Surrogate-model predictions

## tetragonal PbTiO3 (100) on top of L-Mg2NF (100)
ML-estimated r2SCAN+rVV10 results
work of separation: 1.84 J/m²

## cubic KCl (100) on top of cubic AgCl (100)
ML-estimated r2SCAN+rVV10 results
work of separation: 0.36 J/m²

## D0a Cu3Al (100) on top of 1:2 ordered perovskite Ba3MgNb2O9 (11-20)
ML-estimated r2SCAN+rVV10 results
remark: this method failed a lab check: work of separation
work of separation: 1.12 J/m²

## I41md TaAs(001) on P42/mnm ZnF2(100)
ML-estimated r2SCAN+rVV10 results
remark: this method failed a lab check: work of separation
work of separation: 2.67 J/m²

## hexagonal VB2 (10-12) on top of tetragonal Sr4P2O (001)
ML-estimated r2SCAN+rVV10 results
remark: this method failed a lab check: work of separation
work of separation: 1.64 J/m²

## body-centered cubic Li (110) on top of body-centered cubic Na (100)
ML-estimated r2SCAN+rVV10 results
work of separation: 0.61 J/m²

## hexagonal CrSb (0001) on top of oP10-CrB4 (001)
ML-estimated r2SCAN+rVV10 results
work of separation: 3.06 J/m²

## P63/mcm Nb5N6(0001) on R-3m Bi(0001)
ML-estimated r2SCAN+rVV10 results
work of separation: 1.52 J/m²